Rough figures, taken from calculations and perturbed at random.

We consider vacancy-mediated titanium diffusion on the indium sublattice in bixbyite indium sesquioxide (Ia-3, q = -2) (remark: The lowest form's or the saddle's largest moves, in the smaller cell and then in HSE06, add up to over 0.8 Å, so HSE06's value is less sure), for which the approximate HSE maximum saddle-point energy of jumps in which the solute moves is 2.61 eV.
Modelling vacancy-mediated gallium diffusion on the nickel sublattice in fcc nickel (Fm-3m) with approximate r²SCAN, one finds that the maximum saddle-point energy of jumps in which the solute moves is about 0.59 eV.
For the maximum saddle-point energy of jumps in which the solute moves for vacancy-mediated indium diffusion on the titanium sublattice in anatase titania (I4_1/amd, q = -5) (remark: The guest and the vacancy have formal charges of one sign, so they may repel, and be kept together only by the definition), the approximate r²SCAN value is 1.40 eV.
Turning to vacancy-mediated nickel diffusion on the calcium sublattice in fluorite-type calcium fluoride (Fm-3m, q = -2, unpaired electrons: 2), the approximate r²SCAN maximum saddle-point energy of jumps in which the solute moves amounts to 1.34 eV.
Within approximate HSE, the maximum saddle-point energy of jumps in which the solute moves for vacancy-mediated chlorine diffusion on the selenium sublattice in bulk 2H-tungsten diselenide (P6_3/mmc, q = +1) comes to about 2.78 eV.
